Estimates, from a fitted model

Columns: ML-estimated forbidden gap [eV]; ML-estimated incompressibility [GPa]
HPr2NbO6, 3.8, 117
CoGe₂S₄, 1.3, 36.4
CdGeWSe₄, 1.5, 32.9
Ga₂Be₃Si₆O₁₈, 8.2, 173
Y0.01La0.99F3, 8.5, 98
RbGe₂N₃, 3.2, 132
Ca₀.₇Zn₀.₃Cl₂, 6.7, 23.9
rhombohedral NiO₀.₇₄F₀.₂₆ (R-3m, no. 166), 3.7, 167